Approximate values: calculated results with some random noise added.

The approximate r²SCAN+rVV10 with HSE06 band edges functional places the valence band offset of YNbO₄ with respect to La₂O₃ for C2/c YNbO4(010) on P-3m1 La2O3(0001) at about -1.56 eV.
Using approximate r²SCAN+rVV10, we find that the interfacial cleavage energy for TiN(001) in contact with TaN-ended ε-TaN-type TaN(112̄1) is about 2.6 J/m2.
If approximate HSE06 with spin–orbit coupling is used for the interface of Al₀.₅₆₂₅Ga₀.₄₃₇₅As₀.₇₅P₀.₂₅ with In₀.₁₈₇₅Al₀.₁₂₅Ga₀.₆₈₇₅P (substrate: GaAs(110)), the resulting conduction band offset of In₀.₁₈₇₅Al₀.₁₂₅Ga₀.₆₈₇₅P with respect to Al₀.₅₆₂₅Ga₀.₄₃₇₅As₀.₇₅P₀.₂₅ is about 0.0 eV.
Method: approximate HSE06; property: E_bind for neutral defects (positive if bound); structure: the Fe(Ga)-N(O) associate in β-Ga₂O₃; value: about -0.51 eV.
The approximate r²SCAN+rVV10 with HSE06 band edges functional places the valence band offset of Si₃Ge with respect to AgAlSe₂ for a tetragonal Si₃Ge(210) [diamond structure (310)]/tetragonal AgAlSe₂(110) junction at 1.2 eV.
If approximate r²SCAN with hybrid band edges is used for an amorphous SiₓZr₁₋ₓO₂ (x = 0.8)/single-layer WSe₂ stack (remark: a learned potential made the glass; this method failed its lab check), the resulting hole injection barrier is about 5.17 eV.
Using approximate HSE06, we find that the E_bind for neutral defects (positive if bound) for Cl on Se's site next to Cl on Se's site in 2H-WSe2 (P63/mmc) is 0.26 eV.
Estimated change in electron Schottky barrier height for B for Ge in plane 1 (site 3, with 1 Ti, 2 Ge and 1 Si as neighbours) at a contact of amorphous Ti0.33(Si,Ge)0.67 on Si0.5Ge0.5, sample 2 (approximate r²SCAN (VASP, relaxed, k points: 4)): -0.01 eV.
With exchange and correlation described by approximate r2SCAN, the impurity energy at the interface relative to the Ge interior for the Ge/Si₀.₂₅Ge₀.₇₅(001) heterojunction with an interfacial Ge or Si atom replaced by As (at a coverage of 1.59 × 10¹⁴ atoms cm⁻²) (remark: the alloy is an ordered stand-in) is 0.0 eV.
This section concerns the Mg(Zn)-W(In) associate in InGaZnO₄ (P2/m, No. 10, compositionally ordered alloy) (remark: Mg_Zn–W_In(+3) may not be converged), whose (3+/2+) CTL above the VBM in approximate r2SCAN is about 1.7 eV.
System: the P-on-Si defect in atomic layer 4 (site 2, next to 4 Si atoms) of the Si/amorphous Co₀.₅₀Si₀.₅₀ junction, sample 1; functional: approximate HSE06 with spin–orbit coupling; change in electron Schottky barrier height: about -0.70 eV.
Next is Cᵢ diffusion in SnO (P4/nmm, No. 129, tetragonal, doubly negative) (remark: In r2SCAN a form with the displaced host atom further from the guest, or the host further rearranged, lies up to 0.8 eV below the lowest compact form), where approximate r2SCAN puts the 2D migration barrier in the (0 0 1) plane at about 0.95 eV.
The approximate r2SCAN value of the segregation free energy at grain boundaries (ΔF_seg) for fluorine in silver at 850 K is -0.67 eV.
We report the approximate r²SCAN (VASP, unrelaxed, k points: 2) E_seg relative to the bulk for the Ga-on-Si defect in atomic layer 2 (site 2, next to 4 Si atoms) of the Si/amorphous Ti₀.₃₃Si₀.₆₇ junction, sample 4 as -0.37 eV.
Based on approximate r2SCAN, the impurity energy at the interface relative to the Si interior for Br as an interstitial at the interface of Si0.5Ge0.5 on Si(111) (1.95×10¹⁴ per cm²) (remark: another sort of site lies lower; the alloy is an ordered stand-in) is estimated at about -0.3 eV.
The approximate r²SCAN+rVV10 with HSE06 band edges functional places the conduction band offset of PbZrO₃ with respect to LaSF for Pbam PbZrO3(001) on P4/nmm LaSF(001) at 0.6 eV.
We consider the Nb(Hf)-Si(Hf) associate in monoclinic HfO₂ (P2₁/c, No. 14), for which the approximate PBE0 (−/2−) CTL above the VBM is 5.37 eV.
In approximate r²SCAN with HSE06 band edges, the n-SBH associated with BaSi on SiGe(110) is 1.08 eV.
